Surrogate-model predictions for known or invented materials (not simulated directly)

[ML-r2SCAN] RuNiTaW (Pmmm, #47): Im ε_inter at ħω = 1.25 eV = 39.7